Surrogate-model predictions for known or invented materials (not simulated directly)

Within ML-r2SCAN+rVV10, a Cu(111)/Ca3V2O8(201) stack (remark: this method failed a lab check) is found to have a work of separation W_sep of 0.79 J/m2. glassy tungsten-arsenic-antimony-tellurium (27 at.% W, 6 at.% As, 12 at.% Sb and 55 at.% Te) was studied in ML-r2SCAN+D3 (remark: a learned potential made the glass), where its estimated E_g (without band tails) equals 1.34 eV. the Y0.5Bi0.5InO3–LaGa0.25Sc0.75O3 heterointerface on PrScO3(001) was studied in an ML model of a dielectric-dependent hybrid with spin–orbit coupling (remark: this method failed a lab check), where its band offset VBM(Y0.5Bi0.5InO3) − VBM(LaGa0.25Sc0.75O3) equals 0.87 eV. A vacant fluorine site (Va(F)) in NpK2F8 in I4/mmm, no. 139 (at the chemical potential limit most favorable to the defect) was studied in ML-r2SCAN with HSE06 band edges (remark: further charges may be stable), where its defect formation energy E^f for a mid-gap Fermi level equals 0.03 eV. The (20-1) surface of Bi2Ge2O7 in C2/m was studied in ML-RPBE, where its adsorption energy of CH3 calculated with the RPBE functional equals 1.41 eV. Within ML-DFT (r2SCAN), a (112) slab of AlScSb2 in P-4m2, no. 115 is found to have a r2SCAN-calculated oxygen adsorption energy ΔE_O of -1.21 eV. Al2Ti5Li2Br8Cl12 in P-1, no. 2 was studied in ML-r2SCAN+U+rVV10, where its effective mass of a hole (m*_h) equals 13.3 mₑ. glassy Si33.2Al5.3Sr2.5O23.6N35.4 was studied in ML-r2SCAN with HSE06's shift (remark: a learned potential made the glass; this method failed a lab check), where its estimated Tauc optical gap equals 4.97 eV. PdCoF4 in I4/mcm, no. 140 was studied in ML-DFT (r2SCAN) (remark: without LO-TO splitting), where its highest Γ-point phonon frequency equals 525 cm-1. Within ML-DFT (r2SCAN), Cs4Ti2BeZnO8 in I-4m2 is found to have an effective mass of a hole (m*_h) of 5.3 mₑ. Within ML-r2SCAN+rVV10 with HSE06 band edges, CaTiO3(100) on a MnF2(100) substrate is found to have a band offset VBM(CaTiO3) − VBM(MnF2) of -0.79 eV. Within ML-DFT (r2SCAN), Ni6Ge2C in P4/mmm is found to have an estimated band gap of 0.00 eV. Within ML-HSE06+D3, SnCaAs2 in I-42d, no. 122 is found to have an ε_∞ of 8.8. AlTaBr8 in Cmcm was studied in ML-hybrid DFT (HSE06), where its estimated band gap equals 2.92 eV. Within ML-r2SCAN+rVV10, a hexagonal CdSe(10-10)/Ta2C(0001) stack (remark: this method failed a lab check) is found to have a work of separation W_sep of 2.58 J/m2. Within ML-r2SCAN with HSE06's shift, amorphous Ge17Sb27S45Te11 (remark: a learned potential made the glass; this method failed a lab check) is found to have an estimated Tauc optical gap of 1.13 eV.